Surrogate-model predictions

We ran ML-predicted HSE06 on a nearest-neighbor pair of P at a Ga site and Na in place of one Zn atom in InGaZnO4 (P2/m) (an ordered alloy) and found that its binding energy (positive if they attract) (between neutral defects) is 3.39 eV. We ran ML-estimated HSE06 on the 1NN complex of Sb at a site normally held by Ga with a single F atom replacing N in wurtzite GaN and found that its pair binding energy at total charge 0 is 1.75 eV. We ran ML-HSE06 on a single N atom replacing O directly beside F at an interstitial site in rutile SnO2 and found that its pair binding energy (N_O(+4) + F_i(+1) → N_O–F_i(+5)) is 1.71 eV. We ran estimated HSE06 on the 1NN complex of one Mg atom in place of a host Hf atom with the V_Hf defect in hafnon (HfSiO4) and found that its binding energy (positive if they attract) (Mg_Hf(-1) + v_Hf(0) → Mg_Hf–v_Hf(-1)) is 1.02 eV. When a Mg atom occupying a Si site next to a Cr_i interstitial in alpha-quartz SiO2 is calculated with surrogate HSE06, the binding energy for Mg_Si(-1) + Cr_i(+2) → Mg_Si–Cr_i(+1) is 4.29 eV. When a nearest-neighbor pair of a Si atom occupying a Ge site and a B_Ge substitution in quartz-type GeO2 is calculated with surrogate HSE06, the fixed-charge binding energy (q = 0) is 0.12 eV. We ran ML-predicted r2SCAN on interstitial W with charge +3 in ZnS (F-43m) (zinc-blende) and found that its kinetic barrier to long-range diffusion is 1.22 eV. When a complex of C on the O site and a vacancy on the Ga site in beta-Ga2O3 (C2/m) is calculated with estimated HSE06, the complex binding energy with E_F at the host's own trapped hole's level is 6.51 eV. We ran ML-estimated HSE06 on the nearest-neighbour pair of the Mo-on-In substitution and Br substituting for O in bixbyite In2O3 (Ia-3) and found that its defect-pair binding energy for Br_O(+1) + Mo_In(+3) → Br_O–Mo_In(+4) is -1.21 eV. When a complex of an As_N substitution and an iron atom occupying an aluminum site in wurtzite AlN is calculated with ML-estimated HSE06, the binding energy evaluated at mid-gap is 0.54 eV. We ran surrogate HSE06 on Na on Ti's site next to interstitial Co in rutile (TiO2) and found that its energy released by the reaction Na_Ti(-3) + Co_i(+1) → Na_Ti–Co_i(-2) is 0.38 eV. When interstitial Cu atoms [+1] in bixbyite Sc2O3 is calculated with ML-predicted r2SCAN, the rate-limiting migration barrier is 0.85 eV. We ran ML-predicted HSE06 on In on Ge's site next to Mg on Ge's site in diamond-cubic Ge and found that its Fermi-level-dependent binding energy at the conduction band's bottom is -0.93 eV. When Re on the C site paired with a C vacancy in TaC (rock-salt) is calculated with ML-predicted r2SCAN, the long-range migration barrier is 3.98 eV. When B on Si's site next to Fe on C's site in 4H-SiC is calculated with ML-predicted HSE06, the binding energy for all-neutral constituents is 3.09 eV. When the first-neighbour pair formed by the Hf_Y substitutional defect and W on the Y sublattice in bixbyite Y2O3 is calculated with surrogate HSE06, the binding energy of the pair in charge state 0 is 0.54 eV.